{"formula": "Ba5SrCaHo2O15", "sg": "P-1", "xc": "ML-r²SCAN+U, with HSE06's ε∞", "static dielectric constant ε_0": 19.0}
{"formula": "1T-PtTe2(0001) on an AlB2-type YSi2(10-10) substrate", "xc": "ML-r²SCAN+rVV10", "remark": "this method failed a lab check", "work of interfacial separation [J/m^2]": 0.67}
{"formula": "Ir(001) on Ni2B(101) (CuAl2 structure)", "xc": "ML-r²SCAN+rVV10", "remark": "this method failed a lab check", "work of separation (WoS) [J/m^2]": 5.09}
{"formula": "Al0.1875Ga0.8125As/Al0.375Ga0.625As0.875P0.125 on GaAs(001)", "xc": "ML-HSE06+SOC", "remark": "this method failed a lab check", "conduction band offset ΔE_c (positive if lower in Al0.1875Ga0.8125As) [eV]": 0.20}